Calculated results with some random noise added

approximate HSE06 run on monoclinic hafnium dioxide (space group P2₁/c), substitutional Ta on the Hf site next to interstitial N (remark: Ta_Hf–N_i can rearrange into a lower defect) finished: transition level above valence band (-3/-4) = 5.16 eV
approximate HSE06 run on 4H-SiC (space group P63mc), Mg on Si's site next to a vacancy of C finished: transition level above valence band (-1/-2) = 2.96 eV
approximate HSE06 run on hafnium orthosilicate (HfSiO₄) (space group I4₁/amd), substitutional P on the Si site next to a Hf vacancy (remark: the host may rearrange around P_Si–v_Hf(+1); P_Si–v_Hf can rearrange into a lower defect) finished: transition level above valence band (+1/-1) = 1.22 eV